Estimated by a model fitted to DFT

| crystal | method | remark | ideal work of separation [J/m^2] |
|---|---|---|---|
| hexagonal MnTe(101̄0)/cubic Mg₃NF₃(100) stack | ML-estimated r2SCAN+rVV10 | - | 0.35 |
| Pnma GdAlO3(100) on Ama2 Sr2GeSe4(100) | ML-estimated r2SCAN+rVV10 | - | 0.86 |
| P63/mmc Mg(0001) on P63/mmc Ti(10-10) | ML-estimated r2SCAN+rVV10 | - | 2.36 |
| WC-type MoP(101̄0)/cubic BaF₂(110) stack | ML-estimated r2SCAN+rVV10 | this method failed a lab check: work of separation | 0.36 |
| Fm-3m ZrN(100) on P42/mmc PtS(001) | ML-estimated r2SCAN+rVV10 | this method failed a lab check: work of separation | 1.94 |
| I4/mmm TaNi2(110) on P63/mmc BaAgP(11-20) | ML-estimated r2SCAN+rVV10 | this method failed a lab check: work of separation | 2.32 |
| rutile IrO₂(110)/tetragonal PdHg(101) stack | ML-estimated r2SCAN+rVV10 | - | 1.63 |
| monoclinic Ni₃Sn₄(100)/cubic ScPt₃(100) stack | ML-estimated r2SCAN+rVV10 | - | 3.47 |
| monoclinic ZrTe₃(001)/fcc Pt(111) stack | ML-estimated r2SCAN+rVV10 | - | 1.63 |
| hexagonal NdGa₂(101̄2)/cubic TmAu(110) stack | ML-estimated r2SCAN+rVV10 | - | 2.09 |
| TiN(001) on Sr-ended SrHfO3(101) (orthorhombic perovskite structure) | ML-estimated r2SCAN+rVV10 | this method failed a lab check: a work of adhesion's change between two substrates | 1.05 |
| cubic LaSe(100)/thortveitite-type In₂Si₂O₇(110) stack | ML-estimated r2SCAN+rVV10 | this method failed a lab check: work of separation | 1.99 |